Learned estimates of DFT results (not calculations):

crystal; functional; remark; energy of formation (E_form) [eV per atom]
amorphous Si20As12Se68; ML-r2SCAN+D3; a learned potential made the glass; -0.2
Ta₁₃.₉Si₁₃.₂Mg₅.₉O₆₇ glass; ML-r²SCAN; a learned potential made the glass; -2.9
amorphous Sb42Ta38Y20 oxynitride with 31% N; ML-r²SCAN; a learned potential made the glass; -2.0
GeAsSe glass (atomic ratio Ge:As:Se = 35:9:56); ML-r2SCAN+D3; a learned potential made the glass; -0.1